Estimated by a model fitted to DFT

formula	space group	system	theory	remark	result
4H-SiC	-	Cl interstitial defect next to a Fe interstitial defect	ML-predicted HSE06	-	complex binding energy ((Clᵢ-Feᵢ)⁺ from Clᵢ⁺ + Feᵢ⁰, positive if bound) 0.8 eV
HfO₂ (hafnium oxide)	Pca2₁, orthorhombic	O-site F next to Hf-site Lu	ML-estimated HSE06	-	complex binding energy ((F_O-Lu_Hf)⁺ from F_O⁺ + Lu_Hf⁰, positive if bound) 0.24 eV
α-quartz SiO₂	-	Na interstitial defect next to a Na interstitial defect	ML-HSE06	-	complex binding energy ((Naᵢ-Naᵢ)⁰ from Naᵢ⁻ + Naᵢ⁺, positive if bound) 2.23 eV
Ge	-	diffusion of the Cr_Ge-v_Ge complex, charge state +1	ML-predicted r2SCAN	-	migration barrier 1.04 eV
beta-Ga₂O₃	-	Ga-site In next to a Cu interstitial defect	ML-HSE06	-	complex binding energy (Fermi level at the host's own trapped hole's level, positive if bound) -0.03 eV
sapphire (Al₂O₃)	-	O-site C next to Al-site P	ML-predicted HSE06	shallow levels aren't counted	transition level ε(6+/5+) measured from the VBM 0.86 eV
TiO2	I41/amd	Ta migration by the interstitial mechanism, anatase, charge +5	ML-r2SCAN	-	migration barrier 2.29 eV
ZnO (zinc oxide)	-	Zn-site B next to a missing Zn atom	ML-predicted HSE06	-	complex binding energy (neutral defects, positive if bound) 2.88 eV
2H-MoS₂	-	Mo-site Ba next to Mo-site Mg	estimated HSE06	-	complex binding energy (p-type limit, E_F = E_v, positive if bound) 2.09 eV
monoclinic ZrO2	P21/c	Ag on Zr's site next to interstitial Cu	surrogate HSE06	shallow levels aren't counted	transition level ε(2−/4−) measured from the VBM 5.16 eV
quartz-type GeO₂	-	Ge-site Sc next to a F interstitial defect	surrogate HSE06	shallow levels aren't counted	transition level ε(2+/+) measured from the VBM 0.26 eV
GaN (gallium nitride)	-	Biᵢ migration, charge state +1	ML-HSE06	-	migration barrier 1.35 eV